| Crystal | Symmetry | Theory | Refractive index |
|---|---|---|---|
| AgFeNb2O7 (silver iron niobium oxide) | P-1, no. 2 | ML-HSE06 | 2.21 |
| BaLaAgTe2Se | Cmcm | ML-r2SCAN and r2SCAN+rVV10 | 2.72 |
| LaSbF8 | P21/m | ML-r²SCAN | 1.483 |
| Ag3SnP7 (silver tin phosphide) | P21/m, no. 11 | ML-r²SCAN | 3.78 |
| Dy2 O6 S1 | Imm2, no. 44 | ML-HSE06 | 1.81 |
| PrInO3 | Pnma | ML-r²SCAN | 2.11 |
| CuPtCr2O6 (copper platinum chromium oxide) | C2/m, no. 12 | ML-HSE06, on the structure from r2SCAN+U, of the electrons alone, at long wavelengths | 2.33 |
| Cr1 Fe1 Mg3 O10 Zr1 | R3, no. 146 | ML-HSE06 | 2.55 |
| Al1 As8 In1 P2 Sn3 | P213, no. 198 | ML-HSE06 | 3.66 |
| Ba2Pb2WF11 | P4322 | ML-r2SCAN+U and HSE06 | 1.644 |
| KGdSe2 (potassium gadolinium selenide) | R-3m, no. 166 | ML-HSE06 | 2.23 |
| Ge1 S1 Se3 | P-31m, no. 162 | ML-r2SCAN and r2SCAN+rVV10 | 3.21 |